Neural-network predictions for materials that may not exist (not calculations)

Q: What does ML-HSE06 give for Vac_Nb in tetragonal Cu15Ta3Nb2S20 (P-42m, tetragonal) (remark: further charges may be stable)?
A: The acceptor ionization energy (0/-) is 1.07 eV.

Q: What does ML-r2SCAN+rVV10 with HSE06 band edges give for As_Se in rhombohedral CdAlAsSe (R3m, rhombohedral) (remark: further charges may be stable)?
A: The acceptor ionization energy (0/-) is 0.61 eV.

Q: What does ML-r2SCAN+rVV10 with HSE06 band edges give for N_P in monoclinic Ba2CaAl2P4 (C2/m, monoclinic) (remark: further charges may be stable)?
A: The acceptor ionization energy (0/-) is 1.36 eV.

Q: What does ML-HSE06 give for Zr_Sc in orthorhombic CaScCF (Pnma, orthorhombic) (remark: further charges may be stable)?
A: The acceptor ionization energy (0/-) is 1.70 eV.

Task: estimate the ML-r2SCAN with HSE06 band edges result for Al_Sn in rhombohedral Na3Sn2ClF6 (R-3c, rhombohedral) (remark: further charges may be stable).
Answer: acceptor ionization energy (0/-) 3.49 eV

Task: estimate the ML-DD-RSH-CAM result for Vac_Se in triclinic SSe (P1, triclinic) (remark: further charges may be stable).
Answer: acceptor ionization energy (0/-) 1.57 eV

Q: What does ML-r2SCAN with HSE06 band edges give for H_C in triclinic C8H14N2O7 (P-1, triclinic) (remark: further charges may be stable)?
A: The acceptor ionization energy (0/-) is 2.12 eV.

Task: estimate the ML-HSE06 result for Li_Hg in orthorhombic HgCd2Se2S (Cmc2_1, orthorhombic) (remark: further charges may be stable).
Answer: acceptor ionization energy (0/-) 0.03 eV

Task: estimate the ML-r2SCAN with HSE06 band edges result for S_P in rhombohedral ZnAlPS (R3m, rhombohedral) (remark: further charges may be stable).
Answer: acceptor ionization energy (0/-) 2.93 eV

Task: estimate the ML-HSE06 result for S_F in tetragonal LiBaTeF (P4/nmm, tetragonal) (remark: further charges may be stable).
Answer: acceptor ionization energy (0/-) 0.60 eV

Q: What does ML-r2SCAN with HSE06 band edges give for Mg_Al in tetragonal InAl2N3 (P4_2/mnm, tetragonal) (remark: further charges may be stable)?
A: The acceptor ionization energy (0/-) is 0.70 eV.

Task: estimate the ML-HSE06 result for Vac_Pb in monoclinic PbSe2 (C2/m, monoclinic) (remark: further charges may be stable).
Answer: acceptor ionization energy (0/-) 0.19 eV